1. SnCuNiBa in F4̄3m: ML-DFT (r2SCAN) unscreened plasma energy of free electrons 4.3 eV
2. Ir₂CoFe₃Ti₅ in P4/mmm: ML-DFT (r2SCAN) unscreened plasma energy of free electrons 3.9 eV
3. SnMg₄La₂Ge₃ in P4̄m2: ML-DFT (r2SCAN) unscreened plasma energy of free electrons 4.1 eV
4. Y4MgPt in F-43m: ML-DFT (r2SCAN) unscreened plasma energy of free electrons 1.4 eV
5. Pd3CrSe6 in Cmmm: ML-DFT (r2SCAN) unscreened plasma energy of free electrons 2.2 eV
6. In₄WTi₅ in P4/mmm: ML-DFT (r2SCAN) unscreened plasma energy of free electrons 2.6 eV
7. Nb2Ru3Al2 in C2/m: ML-DFT (r2SCAN) unscreened plasma energy of free electrons 3.4 eV
8. Sr5Ir2In in I4/mcm: ML-DFT (r2SCAN) unscreened plasma energy of free electrons 2.0 eV
9. Zr3Rh2Sn in Cmmm: ML-DFT (r2SCAN) unscreened plasma energy of free electrons 3.8 eV
10. Ir₂NbTi in Fm3̄m: ML-DFT (r2SCAN) unscreened plasma energy of free electrons 5.5 eV
11. AgPt₂Ni in R3̄m: ML-DFT (r2SCAN) unscreened plasma energy of free electrons 7.0 eV
12. Ag₂PtSc₃ in P4/mmm: ML-DFT (r2SCAN) unscreened plasma energy of free electrons 5.2 eV